Formula & Theory & Remark & Result \\
\hline
GaP/In0.125Al0.875P on GaAs0.875P0.125(110) & ML-HSE06 + SOC & this method failed a lab check & valence band discontinuity ΔE_v (positive if higher in GaP) 0.53 eV \\
junction between CdSe and InP₀.₃₁₂₅As₀.₆₈₇₅, (001) orientation, at the in-plane lattice constant of In₀.₃₇₅Al₀.₆₂₅As & ML-HSE06 + SOC & this method failed a lab check & valence band discontinuity ΔE_v (positive if higher in CdSe) -0.69 eV \\
junction between Ga₀.₅₆₂₅Al₀.₄₃₇₅N and Al₀.₆₈₇₅In₀.₃₁₂₅N, (0001) orientation, at the in-plane lattice constant of ZnO & ML-HSE06 + SOC & this method failed a lab check & valence band discontinuity ΔE_v (positive if higher in Al₀.₄₃₇₅Ga₀.₅₆₂₅N) -0.13 eV \\
junction between Si₀.₈₇₅Ge₀.₀₃₁₂₅Sn₀.₀₉₃₇₅ and Ge₀.₂₈₁₂₅Si₀.₇₁₈₇₅, (001) orientation, at the in-plane lattice constant of Si & ML-HSE06 + SOC & this method failed a lab check & valence band discontinuity ΔE_v (positive if higher in Si₀.₈₇₅Ge₀.₀₃₁₂₅Sn₀.₀₉₃₇₅) 0.13 eV \\